Approximate values from a learned model for known or invented materials (not first-principles results).

BaMg2Hf2H14 [I4/mmm] by ML-r2SCAN → mean electron mass 0.8 m_e
SrSnZr2N4 [Cmcm] by ML-HSE06 → estimated band gap 0.3 eV
non-crystalline silicon niobium oxynitride (Nb/(Si+Nb) = 0.22, N/(N+O) = 0.5) by ML-r2SCAN (remark: a learned potential made the glass) → static dielectric constant 9
I-42d CuInTe2(110) with a Fm-3m NbN(100) overlayer, fit 2 by ML-r2SCAN+rVV10 (remark: this method failed a lab check) → work of separation 1.0 J/m²
PtSi(111) (MnP structure) with a Zn(0001) overlayer by ML-r2SCAN+rVV10 (remark: this method failed a lab check) → work of separation 1.7 J/m²
non-crystalline Ge0.55Te0.25As0.13Se0.07 by ML-r2SCAN with HSE06's shift (remark: a learned potential made the glass; this method failed a lab check) → estimated Tauc gap 0.4 eV
AgCuZnSnTe4 [I-4], Te-site Bi (BiTe) by ML-r2SCAN+rVV10 with HSE06 band edges (remark: further charges may be stable) → transition level above valence band (0/-1) 0.1 eV
Fe2Ni3Ir4 [C2/m] by ML-HSE06 → estimated band gap 0.0 eV